monoclinic AlNpO4 (C2/m) by ML-HSE06 hybrid DFT -> predicted band-gap energy 2.77 eV
monoclinic KAlSi7P2 (P21/m) by ML-HSE06 hybrid DFT -> predicted band-gap energy 1.04 eV
tetragonal Mg14SnFeO16 (P4/mmm) by ML-HSE06 hybrid DFT -> predicted band-gap energy 1.72 eV
rhombohedral ZnAlSbSe (R3m) by ML-DD-RSH-CAM with spin-orbit coupling -> predicted band-gap energy 1.26 eV
BaP2TeO8 (C2/m) by ML-HSE06 hybrid DFT -> predicted band-gap energy 4.05 eV
orthorhombic LaAl3Zn3Ga7Te20 (Pnma) by ML-HSE06 hybrid DFT -> predicted band-gap energy 0.58 eV
cubic Tl2NaVCl6 (Fm-3m) by ML-HSE06 hybrid DFT -> predicted band-gap energy 2.84 eV
tetragonal Na5Lu2Sc3Pt10O30 (I-4c2) by ML-HSE06 hybrid DFT -> predicted band-gap energy 3.17 eV
CsRb3Lu4O8 (R-3m) by ML-HSE06 hybrid DFT -> predicted band-gap energy 4.48 eV
orthorhombic Rb2UTe3 (Pmna) by ML-HSE06 hybrid DFT -> predicted band-gap energy 1.74 eV
orthorhombic Ba2Ga2Si (Fdd2) by ML-HSE06 hybrid DFT -> predicted band-gap energy 0.00 eV
tetragonal Y4Mg3S9 (I41/amd) by ML-HSE06 hybrid DFT -> predicted band-gap energy 2.76 eV
monoclinic Na4LiMnHgRhF12 (C2/c) by ML-HSE06 hybrid DFT -> predicted band-gap energy 2.63 eV
KZrI3 (P-1) by ML-HSE06 hybrid DFT -> predicted band-gap energy 1.13 eV
monoclinic LiNb3O8 (lithium triniobate) (C2/c) by ML-GW (G₀W₀@r²SCAN) -> predicted band-gap energy 4.73 eV
triclinic Cs2Na7TiMo3Cl24 (P-1) by ML-HSE06 hybrid DFT -> predicted band-gap energy 1.01 eV